Neural-network predictions for real and hypothetical materials (not simulated directly).

We ran ML-r2SCAN+rVV10 on amorphous Ge–Sb–Se (64 at.% Ge, 6 at.% Sb and 30 at.% Se) (remark: a learned potential made the glass) and found that its formation energy relative to the pure elements is 0.0 eV atom⁻¹.